Approximate values from a learned model for materials that may not exist (not simulated directly):

Calculations on Ni5In (space group Cmmm) with ML-DFT-HSE06 yield an estimated band-gap energy of 0.00 eV.
With ML-r²SCAN with HSE06 band edges, we obtain for the Pt3In/In2AsP (001) contact (remark: this method failed a lab check) an electron injection barrier of 0.07 eV.
Calculations on the (100) surface of CaMoNi4 (space group F-43m) with ML-DFT-r2SCAN yield a vacuum work function of 3.62 eV.
With ML-HSE06 + SOC, we obtain for the InAs1−xSbx (x = 0.1875)/In0.75Ga0.25As0.875P0.125 heterojunction on GaSb(110) (remark: this method failed a lab check) a valence band discontinuity ΔEv (positive if higher in InAs0.8125Sb0.1875) of 0.19 eV.